Neural-network predictions for known or invented materials.

MgPd5In2 [I4/mmm] by ML-hybrid DFT (HSE06) -> predicted energy gap 0.00 eV
Bi24Co6Sc6ThY [#6] by ML-DFT (r2SCAN) -> formation enthalpy -0.29 eV/atom
NiSi on amorphous Al2O3 by ML-DFT (r2SCAN) (remark: a learned potential made the glass; this method failed a lab check) -> gate electrode EWF 4.32 eV
P-43m Cu3TaSe4(110) on I-42d MgGeP2(001) by ML-r2SCAN+rVV10 with HSE06 band edges -> barrier height for holes going from Cu3TaSe4 to MgGeP2 -0.19 eV
AcH12Ho3O12 [#174] by ML-DFT (r2SCAN) -> formation enthalpy -2.09 eV/atom
Nd(0001)/CdTe(100) contact by ML-r2SCAN+rVV10 with HSE06 band edges (remark: this method failed a lab check; 4f levels left out) -> n-type barrier height 0.16 eV
CaF4Sb4Sr3Zn4 (010) surface [#19], from the bulk band edges by ML-hybrid DFT (HSE06) -> IP 3.64 eV
Al2Cd3Hf5Hg2In3N15 [#160] by ML-DFT (r2SCAN) -> predicted energy gap 0.36 eV
Au2Zn5Zr4 [#10] by ML-DFT (r2SCAN) -> Drude plasma frequency 3.00 eV
CoSn3Y3 [#12] by ML-DFT (r2SCAN) -> predicted energy gap 0.00 eV
a-Al0.36Mg0.33Hf0.31O1.49 by ML-r2SCAN+rVV10 (remark: a learned potential made the glass) -> Young's modulus (Y) 142 GPa
Bi5Ga6Pr4Se5 [#25] by ML-DFT (r2SCAN) -> electron-phonon resistivity at 300 K 50 μΩ cm